Estimates, from a fitted model

For each compound: ML-estimated forbidden gap [electron-volts]; ML-estimated heat of formation [eV/atom]
AgInP₁₄ (Imma) is 1.17, -0.09
KTbSiSe4 is 2.65, -1.43
Ag2ZrF2(SO3)2 is 3.53, -1.82
Y₀.₈Nd₁.₂FeCoO₆ is 1.36, -2.72
La₄AlSbS₉ is 2.30, -1.92
La₄O₇ is 5.16, -3.62
LuIn₃Se₆ is 1.35, -0.97
Al₃I₂Br₁₁ is 2.97, -1.05
Ti₀.₉₅P₀.₀₅S₂ is 0.79, -1.40
Ag₁.₈₄Tl₀.₁₆SnSe₃ is 0.89, -0.29
Tl₂Ge₀.₉₈Sn₀.₀₂As₂S₆ is 1.96, -0.32
Cs₄CuBi₂Cl₁₂ is 2.06, -1.59
BaLu₆HgSe₁₁ is 1.65, -1.85
YYbSe₃ is 1.50, -2.05
Cs₂TaCuS₄ is 2.91, -1.26
RbSrSi₂ is 1.10, -0.32
SPtGe is 1.15, -0.69
Tl0.4Na0.6NdS2 is 2.50, -1.87
RbBaCO₃F is 6.24, -2.63
Hf₀.₂₅Se₀.₇₅ClO₀.₄₃ (R3̄m) is 2.72, -1.36
KMg₀.₁Cd₃.₉Ga₅Se₁₂ is 2.22, -0.80
Cs3Er2Co4Br13 is 2.29, -1.54
RbCuZr₀.₈₇Ti₀.₁₃Se₃ is 0.78, -1.26
Ga0.73As0.27Se is 1.81, -0.67
Al₂O₂Se is 3.89, -2.66
Na₂Cd(SnS₃)₂ (Fdd2) is 2.70, -0.80
Tl₃AsMo₃O₁₃ is 3.15, -1.69
BaLa₃ZnSbO₅ is 1.72, -2.90
YMo₀.₂W₀.₈N₃ is 1.79, -1.04
LaZnAsO₀.₈S₀.₂ is 1.44, -1.92
In₁.₉La₀.₁O₃ is 3.65, -1.98
Sr₂MgAs₂ is 1.57, -1.19